Properties predicted by machine learning for possibly hypothetical materials (not calculations)

| crystal | functional | remark | formation energy [eV/atom] |
|---|---|---|---|
| Zr32Ge24Te24Si20 glass | ML-r2SCAN+rVV10 | a learned potential made the glass | -0.42 |
| Se64In22Ir9Ge5 glass | ML-r2SCAN+rVV10 | a learned potential made the glass | -0.46 |
| amorphous Ca44Co30Ta26 oxide | ML-r2SCAN+rVV10 | a learned potential made the glass | -2.87 |
| La2O3-doped Al2O3 glass (7 mol% La2O3) | ML-r2SCAN+rVV10 | a learned potential made the glass | -3.28 |
| amorphous Ga61Al31W8 oxynitride with 50% N | ML-r2SCAN+rVV10 | a learned potential made the glass | -1.57 |
| Al40Ni35W25 glass | ML-r2SCAN meta-GGA | a learned potential made the glass | -0.14 |
| Fe70B17Mo13 glass | ML-r2SCAN meta-GGA | a learned potential made the glass | 0.11 |
| Al2O3-Y2O3-Ta2O5 glass (molar ratio 57:30:13) | ML-r2SCAN+rVV10 | a learned potential made the glass | -3.41 |
| Si0.86Zr0.14O0.84N0.77 glass | ML-r2SCAN+rVV10 | a learned potential made the glass | -2.04 |
| amorphous Al47Si38Ca15 oxide | ML-r2SCAN+rVV10 | a learned potential made the glass | -3.15 |
| SiO2-Al2O3-MgO-Ga2O3 glass (molar ratio 50:18.3:28:3.7) | ML-r2SCAN+rVV10 | a learned potential made the glass | -2.98 |
| amorphous Al96Mg4 oxynitride with 50% N | ML-r2SCAN+rVV10 | a learned potential made the glass | -2.22 |